* K3LiMg4Co4Cl20 in C2/m: ML-r2SCAN+U+rVV10 density 2.47 g/cc